Estimated by a model fitted to DFT

{"formula": "β-Ga₂O₃", "sg": "C2/m", "case": "Hᵢ migration, q = -1", "xc": "estimated DFT-r2SCAN", "migration barrier [eV]": 1.05}
{"formula": "diamond-cubic Ge", "sg": "Fd3̄m", "case": "Ni-Cu pair (Niᵢ–Cuᵢ)", "xc": "ML-predicted DFT-HSE06", "binding energy (positive if they attract) (Fermi level at the valence band's top) [eV]": 0.11}
{"formula": "wurtzite GaN", "sg": "P63mc", "case": "Mn on Ga's site next to Nb on Ga's site", "xc": "estimated DFT-HSE06", "remark": "shallow levels aren't counted", "transition level above valence band (+1/0) [eV]": 2.45}
{"formula": "zinc-blende SiGe", "case": "O-C pair (O_{Ge}–C_{Si}), ordered alloy phase", "xc": "surrogate DFT-HSE06", "binding energy (positive if they attract) (C_Si(0) + O_Ge(-1) → C_Si–O_Ge(-1)) [eV]": 0.89}